Machine-learning estimates for materials that may not exist (not simulated directly).

We ran ML-HSE on non-crystalline S<sub>0.51</sub>Se<sub>0.25</sub>Ge<sub>0.13</sub>Sb<sub>0.07</sub>Te<sub>0.04</sub> (remark: a learned potential made the glass) and found that its predicted gap without tail states is 2.4 eV.
When amorphous Si48Al27Sr25 oxide is calculated with ML-HSE (remark: a learned potential made the glass), the predicted E<sub>g</sub> (with band tails) is 5.4 eV.
We ran ML-r²SCAN on amorphous Mg67Si27Ti6 oxynitride with 10% N (remark: a learned potential made the glass) and found that its predicted E<sub>g</sub> (with band tails) is 3.1 eV.
We ran ML-HSE on non-crystalline Si<sub>0.68</sub>La<sub>0.32</sub>O<sub>1.84</sub> (remark: a learned potential made the glass) and found that its predicted E<sub>g</sub> (with band tails) is 5.8 eV.
We ran ML-r²SCAN+D3 on non-crystalline Se<sub>0.6</sub>As<sub>0.34</sub>Ga<sub>0.06</sub> (remark: a learned potential made the glass) and found that its predicted gap without tail states is 1.6 eV.
When non-crystalline Sr<sub>0.66</sub>Si<sub>0.19</sub>Mg<sub>0.13</sub>La<sub>0.02</sub>O<sub>1.2</sub> is calculated with ML-HSE (remark: a learned potential made the glass), the predicted E<sub>g</sub> (with band tails) is 4.4 eV.
When non-crystalline La<sub>0.48</sub>Al<sub>0.38</sub>Si<sub>0.14</sub>O<sub>1.57</sub> is calculated with ML-r²SCAN (remark: a learned potential made the glass), the predicted E<sub>g</sub> (with band tails) is 4.2 eV.
When non-crystalline aluminum strontium oxynitride (Al<sub>0.79</sub>Sr<sub>0.21</sub>O<sub>0.98</sub>N<sub>0.276</sub>) is calculated with ML-HSE (remark: a learned potential made the glass), the predicted E<sub>g</sub> (with band tails) is 3.8 eV.
We ran ML-r²SCAN on amorphous Si55Ti36Sc9 oxide (remark: a learned potential made the glass) and found that its predicted E<sub>g</sub> (with band tails) is 3.2 eV.
When non-crystalline S<sub>0.75</sub>As<sub>0.13</sub>Ga<sub>0.12</sub> is calculated with ML-HSE (remark: a learned potential made the glass), the predicted gap without tail states is 2.4 eV.
We ran ML-HSE on non-crystalline La<sub>0.35</sub>Ta<sub>0.34</sub>Si<sub>0.31</sub>O<sub>2</sub> (remark: a learned potential made the glass) and found that its predicted E<sub>g</sub> (with band tails) is 5.2 eV.
When amorphous Ge25As11Si7S57 is calculated with ML-r²SCAN+D3 (remark: a learned potential made the glass), the predicted gap without tail states is 2.1 eV.